According to ML-HSE06 + spin-orbit coupling, InGaAs (In content 31.25%)/InGaP (In content 43.75%), (001) orientation, at the in-plane lattice constant of GaP (remark: this method failed a lab check) has an Ev(In₀.₃₁₂₅Ga₀.₆₈₇₅As) - Ev(In₀.₄₃₇₅Ga₀.₅₆₂₅P) of 0.67 eV.